At the ML-DFT (r2SCAN) level, orthorhombic Ho2Zn13Pd3 (Pnma) shows an atomization energy per atom of 2.61 eV atom⁻¹.
According to ML-r2SCAN+rVV10, tetragonal Cs10Ge4Te3 (P-42m) has an atomization energy per atom of 2.57 eV atom⁻¹.
At the ML-DFT (r2SCAN) level, triclinic Ca6Cd3WO12 (P-1) shows an atomization energy per atom of 5.22 eV atom⁻¹.
At the ML-DFT (r2SCAN) level, Al12O17 (Cm) shows an atomization energy per atom of 6.34 eV atom⁻¹.